Estimates for ideal, clean interfaces

Calculations on hexagonal MoTe2(0001) deposited on CaPtO3(001) with ML-r2SCAN+rVV10 yield a W_sep of 0.4 J m-2. With ML-r2SCAN+rVV10, we obtain for I4/m Hf5Te4(110) on P42/ncm AuI(001) (remark: this method failed a lab check: work of separation) a W_sep of 0.4 J m-2. Calculations on PtTe2(0001) deposited on WB2(0001) with ML-r2SCAN+rVV10 yield a W_sep of 2.1 J m-2. Calculations on Pm-3m Cu3Au(110) on I4/m Zr5Te4(100) with ML-r2SCAN+rVV10 yield a W_sep of 1.3 J m-2. Calculations on NiSb(10-11) deposited on Sb(0001) with ML-r2SCAN+rVV10 yield a W_sep of 1.2 J m-2. Calculations on Rb2TeCl6(110) deposited on MnF2(110) with ML-r2SCAN+rVV10 yield a W_sep of 0.4 J m-2. Calculations on Ac(110) deposited on NbSi2(0001) with ML-r2SCAN+rVV10 yield a W_sep of 2.2 J m-2. With ML-r2SCAN+rVV10, we obtain for an Ag(001)/Zr-terminated SrZrO3(101) stack (remark: this method failed a lab check: a work of adhesion's change between two substrates) a W_sep of 1 J m-2. With ML-r2SCAN+rVV10, we obtain for LaOS(201) deposited on AlSb(110) a W_sep of 1 J m-2. Calculations on P-6m2 NbN(10-10) on Pa-3 RuS2(100) with ML-r2SCAN+rVV10 (remark: this method failed a lab check: work of separation) yield a W_sep of 0.6 J m-2. With ML-r2SCAN+rVV10, we obtain for VRh3(111) deposited on Sr2TiO4(001) (remark: this method failed a lab check: work of separation) a W_sep of 1.5 J m-2. Calculations on rhombohedral BaTiO3(11-20) deposited on Ba2CaWO6(112) with ML-r2SCAN+rVV10 yield a W_sep of 2.5 J m-2. Calculations on Sc2C(0001) deposited on PtIn2(111) with ML-r2SCAN+rVV10 yield a W_sep of 2.3 J m-2. With ML-r2SCAN+rVV10, we obtain for SrAg5(0001) deposited on NiSb(0001) a W_sep of 2.1 J m-2. Calculations on BaTe3(100) deposited on BeO2H2(011) with ML-r2SCAN+rVV10 yield a W_sep of 0.7 J m-2. Calculations on B6As(10-11) deposited on ZnSe(110) with ML-r2SCAN+rVV10 yield a W_sep of 1.5 J m-2. With ML-r2SCAN+rVV10, we obtain for a K(110)/MoB2(01−12) stack (remark: this method has passed no lab check, and failed one on pairs that react) a W_sep of 1.3 J m-2. Calculations on Ir3Si(110) deposited on Ba3GeO(010) with ML-r2SCAN+rVV10 (remark: this method failed a lab check: work of separation) yield a W_sep of 2.2 J m-2. Calculations on ZrSi(111) deposited on TiC(100) with ML-r2SCAN+rVV10 yield a W_sep of 2.1 J m-2. With ML-r2SCAN+rVV10, we obtain for Li(100) deposited on BaHI(001) (remark: this method failed a lab check: work of separation) a W_sep of 0.2 J m-2. With ML-r2SCAN+rVV10, we obtain for MgWO4(110) deposited on cubic C(100) a W_sep of 1 J m-2. Calculations on Cr(100) deposited on hexagonal MoTe2(0001) with ML-r2SCAN+rVV10 (remark: this method failed a lab check: work of separation) yield a W_sep of 1.1 J m-2. With ML-r2SCAN+rVV10, we obtain for TiSb2(112) deposited on InN(11-20) (remark: this method failed a lab check: work of separation) a W_sep of 1.9 J m-2. With ML-r2SCAN+rVV10, we obtain for Ni2Si(100) deposited on Sr3BiN(110) (remark: this method failed a lab check: work of separation) a W_sep of 1.6 J m-2. With ML-r2SCAN+rVV10, we obtain for P63mc Ru7B3(0001) on Pnnm Zr2Se(010) a W_sep of 4.4 J m-2. Calculations on hexagonal NbN(10-10) deposited on NbFeSb(110) with ML-r2SCAN+rVV10 (remark: this method failed a lab check: work of separation) yield a W_sep of 2.1 J m-2. Calculations on InP(111)B deposited on ZnTe(111)A with ML-r2SCAN+rVV10 yield a W_sep of 2 J m-2. Calculations on SrS(100) deposited on IrAs3(100) with ML-r2SCAN+rVV10 yield a W_sep of 0.5 J m-2. Calculations on Fm-3m CrN(100) on Fd-3m Co3O4(100) with ML-r2SCAN+rVV10 yield a W_sep of 2.3 J m-2. Calculations on a Re(0001)/Sr-terminated SrZrO3(010) stack with ML-r2SCAN+rVV10 (remark: this method failed a lab check: a work of adhesion's change between two substrates) yield a W_sep of 1 J m-2. With ML-r2SCAN+rVV10, we obtain for PdCoO2(0001) deposited on Cs2Se3(110) (remark: this method failed a lab check: work of separation) a W_sep of 1.3 J m-2. With ML-r2SCAN+rVV10, we obtain for HfMo2(110) deposited on Ag3AsSe3(11-20) (remark: this method failed a lab check: work of separation) a W_sep of 3 J m-2.